This document contains no calculations or measurements, only machine-learned estimates of what each named method would give. Some random noise has been added.

Method: ML-estimated HSE06; property: binding energy (positive if they attract) (between neutral defects); structure: Ni on Ge's site next to Y on Ge's site in diamond-cubic Ge (Fd-3m); value: 1.84 eV.
Note on a Zr_Ge-B_Ge pair in diamond-cubic Ge (Fd-3m): complex binding energy (positive = bound) for neutral defects with ML-estimated HSE06 is 0.4 eV.
Here the Eb (positive means attraction) for neutral defects for the Sc_Si–Au_i complex in Si is given by ML-estimated HSE06 as 3.0 eV.
Going by ML-estimated HSE06, the binding energy E_b for neutral defects (energy cost of separating the pair) for a Fe atom occupying a Si lattice site paired with a Bi atom occupying a Si lattice site (FeSi–BiSi) in zinc-blende Si0.5Ge0.5 (ordered arrangement of the alloy atoms) should be 1.66 eV.
The predicted interstitial detachment energy (cost of moving the added interstitial far from the cluster, all species neutral) for the vacancy-centred S2V cluster in diamond cubic Si after capturing interstitial Al, using ML-estimated HSE06, is 4.04 eV.
Question: For the Ge2AlV cluster in diamond cubic Si (Fd-3m), what is the overall cluster binding energy (all species neutral, positive when more stable than the fully separated parts) in ML-estimated HSE06? Answer: 2.7 eV.
For the (N_Ge–P_Ge) defect complex in diamond-cubic germanium, the Eb (neutral defects, positive = bound) at the ML-estimated HSE06 level of theory is 1.5 eV.
For a complex of nickel at a substitutional site and iron in an interstitial position in diamond cubic Si, we find the ML-estimated HSE06 pairing energy (neutral defects, > 0 is attractive) to be 2.0 eV.
